Approximate values: calculated results with some random noise added.

Within approximate r²SCAN, the energy relative to the main interface site (in place of Si, in the third atomic layer of Si0.75Ge0.25) for Al substituting for Ge or Si at the Si/Si₀.₇₅Ge₀.₂₅(001) interface (1.66×10¹⁴ per cm²) (remark: the alloy is an ordered stand-in) comes to about -0.02 eV.
Approximate HSE06 predicts the energy relative to the main interface site (in place of Ge, in the first atomic layer of Ge) for Zn_Ge at the GaAs/Ge(110) heterointerface (1.46×10¹⁴ per cm²) to be about 0.01 eV.
Checked the approximate r²SCAN energy relative to the main interface site (in place of Ge, in the second atomic layer of Ge) for substitutional B on Ge or Si sites at the Ge/Si(001) interface (1.69×10¹⁴ per cm²) and got about 0.04 eV.
The entry for substitutional Si on the Al or Ga site at the Al₀.₂₅Ga₀.₇₅N/GaN(0001) heterointerface (2.85×10¹⁴ per cm²) records the approximate r²SCAN energy relative to the main interface site (in place of Al, in the second atomic layer of Al0.25Ga0.75N) as 0.02 eV.
Turning to Zn in place of Ge or Si at the interface of Si on Si0.75Ge0.25(001) (1.66×10¹⁴ per cm²) (remark: the alloy is an ordered stand-in), the approximate r²SCAN energy relative to the main interface site (in place of Si, in the interior of Si) amounts to 0.20 eV.
For Te in place of Si at the interface of GaP on Si(001) (1.69×10¹⁴ per cm²), approximate HSE06 gives the energy relative to the main interface site (in place of Si, in the second atomic layer of Si) as 0.0 eV.
For reference, the approximate r²SCAN energy relative to the main interface site (in place of N, in the interior of GaN) for P in place of N at the interface of In0.25Ga0.75N on GaN(0001) (2.85×10¹⁴ per cm²) is about 0.39 eV.
The approximate r²SCAN number for the energy relative to the main interface site (in place of Si, in the interior of Si0.5Ge0.5) of an interfacial Sn_Ge or Sn_Si defect in the Si₀.₅Ge₀.₅/Si(111) heterostructure (1.95×10¹⁴ per cm²) (remark: the alloy is an ordered stand-in) is about 0.1 eV.
Method: approximate HSE06; property: energy relative to the main interface site (in place of Ge, in the interior of Si0.75Ge0.25); structure: C in place of Ge or Si at the interface of Si0.75Ge0.25 on Si(001) (1.69×10¹⁴ per cm²) (remark: the alloy is an ordered stand-in); value: about 0.1 eV.
The short answer is that the approximate r²SCAN energy relative to the main interface site (in place of Ga, in the interior of In0.25Ga0.75N) for Zn in place of Ga or In at the interface of In0.25Ga0.75N on GaN(0001) (2.85×10¹⁴ per cm²) is -0.05 eV.
